crystal, symmetry, case, method, remark, result
Ge1 Ir2 Te3 (100) surface, P2₁, -, ML-r2SCAN, -, work function Φ 4.79 eV
Li8 O9 Ta2, P-1, -, ML-HSE06, -, predicted bandgap energy 5.58 eV
CuGa2 on BAs(110), -, -, ML-r2SCAN, -, interfacial energy 1.06 J/m2
W(110)/1L-MoS₂ contact, -, -, ML-r2SCAN+rVV10 with HSE06 band edges, this method failed a lab check, electron injection barrier 0.79 eV
amorphous As₁₇S₈₃, -, -, an ML model of a learned potential, -, density ρ 2.38 g cm⁻³
NiB–diamond(111) interface, -, -, ML-r2SCAN with HSE06 band edges, this method failed a lab check, electron injection barrier 4.49 eV
"InₓAl₁₋ₓAs (x = 0.625)/InₓAl₁₋ₓAs (x = 0.3125) interface, strained to InP (001)", -, -, ML-HSE06 + spin-orbit coupling, this method failed a lab check, E_c(In₀.₃₁₂₅Al₀.₆₈₇₅As) - E_c(In₀.₆₂₅Al₀.₃₇₅As) 0.44 eV
Ac2 Ge2 Te1, R-3m, "Vac_Ac⁰ center, at the Ac-rich extreme", ML-r2SCAN+rVV10, -, defect formation enthalpy ΔH_f 3.55 eV
Li3Cr4Te8, R-3m, (10-11) surface, ML-RPBE, -, ΔE_ads(OH) at the RPBE level -0.12 eV
Sc6VCr2O12, C2/m, -, ML-r2SCAN+U+rVV10, -, bulk modulus B_0 181 GPa
SmPb2O3Cl, P-1, -, ML-r2SCAN+rVV10, -, modulus of rigidity (G) 18.4 GPa
R-3m RbLaO₂(10-14)/Pm-3m CsPbCl₃(110) stack, -, -, ML-r2SCAN+rVV10 with HSE06 band edges, -, E_v(RbLaO₂) - E_v(CsPbCl₃) -0.46 eV
O6 Ta1 Tl1 W1, Ima2, -, ML-r2SCAN, -, high-frequency dielectric constant ε_∞ 4.83
Cu1 Eu1 Mg1 Rh1 Zn1, R3m, -, ML-r2SCAN, -, bulk modulus B_0 68 GPa
CaIn2SnH4, Pmn21, -, ML-r2SCAN+rVV10, -, bulk modulus B_0 34.4 GPa
copper(II) pyrophosphate (Cu₂P₂O₇), Fdd2, -, ML-r2SCAN, -, modulus of rigidity (G) 48.1 GPa
B1 O6 Sc3, Cmc2₁, -, ML-r2SCAN, -, "isotope-pure κ_ph at room temperature, averaged over directions (BTE, r2SCAN) 5.7 W m-1 K-1"
O24 Rb12 Ta1 Ti1, Pmm2, -, ML-r2SCAN, -, bulk modulus B_0 26.9 GPa
amorphous 47.1Sc₂O₃–52.9SiO₂ (mol%), -, -, ML-HSE06, a learned potential made the glass, predicted band gap including tail states 5.46 eV
MnNi3, P63/mmc, "Ni and Mn on each other's sites, charge: 0", ML-r2SCAN, -, energy cost of swapping two nearby atoms 0.35 eV
Ba16 O24 Ru3 Ti1, P-42m, -, ML-r2SCAN, -, conduction-band effective mass 5.4 mₑ
Cd(10-10)/1L-GeSe contact, -, -, ML-r2SCAN+rVV10, -, ideal work of separation (unrelaxed) 0.55 J/m2
K₂Sr₂(N₂O₄)₃·2H₂O, P2₁/c, -, ML-r2SCAN+rVV10, -, effective mass (holes) 12.4 mₑ
"CaₓPb₁₋ₓHfO₃ (x = 0.5)/KNbₓSb₁₋ₓO₃ (x = 0.5) interface, strained to AgNbO₃ (001)", -, -, an ML model of a dielectric-dependent hybrid + spin-orbit coupling, this method failed a lab check, E_v(Ca₀.₅Pb₀.₅HfO₃) - E_v(KNb₀.₅Sb₀.₅O₃) 1.50 eV